Q: What does ML-r²SCAN give for amorphous Si37Ti34Sc29 oxide (remark: a learned potential made the glass)?
A: The formation energy per atom is -3.13 eV/atom.

Task: estimate the ML-r²SCAN result for non-crystalline Te0.82Ta0.13Al0.05O1.151N0.593 (remark: a learned potential made the glass).
Answer: formation energy per atom -1.26 eV/atom